{"compound": "AgRuTe2", "space_group": "Ibam", "method": "ML-r2SCAN+rVV10", "elastic constant (C12) [GPa]": 43}
{"compound": "BaCa2N2", "space_group": "P-3m1", "method": "ML-DFT (r2SCAN)", "hydrostatic bulk modulus [GPa]": 65}
{"compound": "Ba4As2Se", "space_group": "I41/amd", "method": "ML-r2SCAN+rVV10 shifted to the HSE06 gap", "refractive index at 589 nm (along c)": 3.2}
{"compound": "RbAgCeBr6", "space_group": "P-31c", "method": "ML-r2SCAN+rVV10 shifted to the HSE06 gap", "onset of direct absorption at 10 per μm [eV]": 2.1}
{"compound": "As2HfO5", "space_group": "P2_1/c", "method": "ML-DFT (r2SCAN)", "vibrational free energy (50 K) [meV/atom]": 65}
{"compound": "Li2PaSe3", "space_group": "Immm", "method": "ML-r2SCAN+rVV10 shifted to the HSE06 gap", "refractive index at long wavelengths": 2.4}
{"compound": "Ca2NbMn", "space_group": "P4/mmm", "method": "ML-DFT (r2SCAN)", "permittivity at 633 nm (ε1)": -4}
{"compound": "Cu4InNb2Rh2Ti3Y6", "space_group": "P-1", "method": "ML-DFT (r2SCAN)", "reflectance (650 nm) [%]": 57}
{"compound": "Cl6GdNa3", "space_group": "R-3", "method": "ML-r2SCAN+rVV10", "electron mass (along c) [m_e]": 44}
{"compound": "Ba5O2P2", "space_group": "P4/mmm", "system": "at 300 K", "method": "ML-r2SCAN+rVV10", "frequency below which heat is carried (50%) [cm-1]": 51}
{"compound": "CuZnAuF6", "space_group": "P42nm", "method": "ML-DFT (r2SCAN)", "highest phonon frequency [cm-1]": 516}
{"compound": "AgAlGeTe4", "space_group": "I-4", "method": "ML-DFT (r2SCAN)", "electron mass (in the ab plane) [m_e]": 0.5}
{"compound": "CoCu4Ge2Se7", "space_group": "C2", "method": "ML-DFT (r2SCAN)", "elastic constant (C33) [GPa]": 110}
{"compound": "CsAgAsF6", "space_group": "Pnma", "method": "ML-DFT (r2SCAN)", "volume [Å³/atom]": 18}
{"compound": "Cl2Mg(10-12) surface", "space_group": "P-3m1", "method": "ML-r2SCAN+rVV10", "estimated gap at face [eV]": 6.1}
{"compound": "Co7NbSi3Sn8Ti2", "space_group": "P3m1", "method": "ML-DFT (r2SCAN)", "daylight through a 10 nm film [%]": 21}
{"compound": "CuZn2O3", "space_group": "P2/m", "method": "ML-r2SCAN+U", "elastic constant (C11) [GPa]": 235}
{"compound": "YGeAg2", "space_group": "Cmcm", "method": "ML-DFT (r2SCAN)", "sunlight absorbed by an opaque piece [%]": 48}
{"compound": "LaMg12Sb11Sr7", "space_group": "P4_1", "method": "ML-r2SCAN+rVV10", "interband ε2 (2 eV)": 4.1}
{"compound": "Heusler ErInPd2", "method": "ML-DFT (r2SCAN)", "resistivity times mean free path [×10⁻¹⁶ Ω m²]": 11}
{"compound": "MoS12Ga3", "space_group": "P4/mmm", "method": "ML-DFT (r2SCAN)", "resistivity times mean free path [×10⁻¹⁶ Ω m²]": 86}
{"compound": "FeGa2Ir4Zn", "space_group": "P4/mmm", "method": "ML-DFT (r2SCAN)", "Curie Weiss temperature [K]": 591}
{"compound": "PSc3(0 0 1) surface", "space_group": "P4_2/n", "method": "ML-DFT (r2SCAN)", "tensile surface stress averaged over directions [N/m]": 0.8}
{"compound": "O24Os4Ra11", "space_group": "I4_1/a", "method": "ML-r2SCAN shifted to the HSE06 gap", "onset of direct absorption at 10 per μm [eV]": 1.6}